Machine-learning estimates, not calculations

Interstitial Ti atoms, q = +2 in Si (diamond-cubic) was studied in ML-r2SCAN, where its migration barrier equals 1.55 eV. A Ge atom occupying a C site paired with an extra, interstitial Cu atom in C (Fd-3m) was studied in ML-predicted HSE06, where its pair binding energy (Ge_C(0) + Cu_i(0) → Ge_C–Cu_i(0)) equals 0.1 eV. Within ML-estimated HSE06, Mg on Si's site next to Te on C's site in 4H-SiC (remark: shallow levels aren't counted) is found to have a ε(+2/+1) above the valence band maximum of 0.32 eV. Within surrogate HSE06, the I_Te-Mn_i pair in zinc-blende CdTe (F-43m) is found to have a Fermi-level-dependent binding energy at the conduction band's bottom of 0.25 eV. Within surrogate HSE06, a silver atom occupying an yttrium site paired with hafnium at an yttrium site in cubic Y2O3 (Ia-3) (remark: shallow levels aren't counted) is found to have a depth of the +2/+1 level below the CBM of 5.36 eV. Within surrogate HSE06, W at a site normally held by Zr and Ta substituting for Zr on neighbouring sites in monoclinic ZrO2 (remark: shallow levels aren't counted) is found to have a transition level above valence band (0/-1) of 4.77 eV. Within estimated HSE06, the Mo-on-Ge substitution and a single Sn atom replacing Ge on neighbouring sites in rutile GeO2 is found to have a binding energy (positive if they attract) (Mo_Ge(+1) + Sn_Ge(0) → Mo_Ge–Sn_Ge(+1)) of 0.04 eV. The F_O-Si_O complex in beta-Ga2O3 (C2/m) was studied in surrogate HSE06, where its fixed-charge binding energy (q = +3) equals -0.3 eV. Si on the O sublattice next to a single Al atom replacing Hf in polar orthorhombic HfO2 (Pca21) was studied in ML-predicted HSE06, where its binding energy (positive if they attract) (Al_Hf(-1) + Si_O(-2) → Al_Hf–Si_O(-3)) equals 0.34 eV. A Bi_Ge substitution next to a Cu atom at an interstitial site in diamond-cubic Ge (Fd-3m) was studied in ML-predicted HSE06, where its binding energy (positive if they attract) (between neutral defects) equals -0.04 eV. Within ML-estimated HSE06, phosphorus at an oxygen site next to interstitial hydrogen in tetragonal SrTiO3 is found to have a binding energy (positive if they attract) (between neutral defects) of 1.77 eV. A complex of an Al_Si substitution and O in place of one Si atom in α-quartz SiO2 was studied in ML-predicted HSE06, where its pair binding energy (Al_Si(-1) + O_Si(0) → Al_Si–O_Si(-1)) equals 0.72 eV. Within ML-HSE06, B on Cu's site next to Sr on Cu's site in Cu2O (Pn-3m) is found to have a binding energy (positive if they attract) (B_Cu(+1) + Sr_Cu(+1) → B_Cu–Sr_Cu(+2)) of 0.07 eV. The Si_Se-C_i pair in 2H-WSe2 was studied in ML-predicted HSE06, where its complex binding energy for total charge +1 equals 2.22 eV. Pt(i) in charge state +1 in BN (F-43m) (zinc-blende) was studied in ML-estimated r2SCAN, where its migration energy equals 1.45 eV. The N_F–V_F complex in charge state -3 in YF3 (orthorhombic) was studied in ML-r2SCAN, where its energy barrier for diffusion (excluding formation) equals 1.87 eV. O on N's site next to Sn on Al's site in wurtzite AlN was studied in estimated HSE06 (remark: shallow levels aren't counted), where its thermodynamic charge transition level (0/-2) from the valence band equals 5.26 eV. A complex of Cu in place of one Ga atom and an O atom at an interstitial site in ZB GaAs was studied in ML-HSE06, where its binding energy (positive if they attract) (Cu_Ga(0) + O_i(0) → Cu_Ga–O_i(0)) equals 0.25 eV. A single Fe interstitial directly beside the Cl_i defect in cubic CeO2 was studied in ML-HSE06, where its stabilization energy of the pair in Cl_i(+1) + Fe_i(+3) → Cl_i–Fe_i(+4) equals 0.07 eV. O at an interstitial site paired with N substituting for S at nearest-neighbour distance in molybdenite (MoS2) (P63/mmc) was studied in ML-predicted HSE06, where its binding energy (Fermi level at the valence band's top) equals 0.55 eV. Within ML-HSE06, interstitial H beside Al in place of one In atom in c-In2O3 is found to have a binding energy at E_F = the host's own trapped hole's level of -0.07 eV. Within ML-estimated HSE06, the 1NN complex of the Re-on-Zr substitution with I on the O sublattice in HfZrO4 (Pc) (an ordered alloy) (remark: shallow levels aren't counted) is found to have a transition level above valence band (-2/-3) of 5.06 eV. Cl on S's site next to Zn on W's site in 2H-WS2 (P63/mmc) was studied in ML-estimated HSE06, where its binding energy (attraction positive) for Cl_S(+1) + Zn_W(-2) → Cl_S–Zn_W(-1) equals 1.69 eV. Within ML-estimated HSE06, the 1NN complex of a single Y atom replacing Si with Sn at a site normally held by Si in zircon (ZrSiO4) (remark: shallow levels aren't counted) is found to have a transition level for +1/0 relative to the VBM of 0.66 eV.